In place of calculations or measurements, all entries below give a machine-learned model's estimate of what the named method would yield. Some random noise has been added.

The table lists the ML-predicted r2SCAN+rVV10 relaxed separation work (lower of the values for leaving the impurity on the film or on the substrate) for the Mg(0001)/ζ-Fe2N-type Mo2C(111) boundary decorated with 4.1e14 atoms/cm² of B (remark: this method has passed no lab check, and failed one on pairs that react) as 2.8 J/m2.
Within the ML-predicted r2SCAN approximation, the work of separation (relaxed, with the impurity staying on whichever surface gives the lower energy) for Mo(110) on FeSi-type CoSi(110) with 6.2e14 atoms/cm² of N trapped beneath the film (remark: not checked against measurements) takes the value about 2.27 J/m2.
For the relaxed adhesion energy (work per area to split the interface, minimized over which surface keeps the impurity) of Co(0001) on delafossite-type PdCoO2(01-12) with 1.3e15 N atoms per square centimetre where the two meet (remark: not checked against measurements), ML-predicted r2SCAN yields 1.8 J/m².
When Li(110)/α-silicon nitride-type Si3N4(0001) with H impurities at 3.9e14 cm⁻² between film and substrate (remark: this method failed its lab check) is treated with ML-predicted r2SCAN+rVV10, the work of adhesion (energy per area to part the interface into relaxed surfaces, leaving the impurity where the energy is lower) is about 1.7 J/m2.
Here the relaxed adhesion energy (work per area to split the interface, minimized over which surface keeps the impurity) for the CuAu(101)-on-TaSi2(11-21) (C40 structure) interface carrying F at 0.61 monolayer coverage (remark: this method has passed no lab check, and failed one on pairs that react) is given by ML-predicted r2SCAN+rVV10 as 0.5 J/m².
We consider Al(001) in contact with TiSi2(111) (C54 structure) across an interface containing a sheet density of 2.2e14 S atoms per cm² (remark: not checked against measurements), for which the ML-predicted r2SCAN relaxed interfacial work of separation is 1.1 J/m2.
ML-predicted r2SCAN puts the work of adhesion (energy per area to part the interface into relaxed surfaces, leaving the impurity where the energy is lower) for Ni(111) bonded to BaF2(111) (fluorite structure) with 7.6e14 atoms/cm² of Zr in between (remark: not checked against measurements) at about 0.95 J/m².
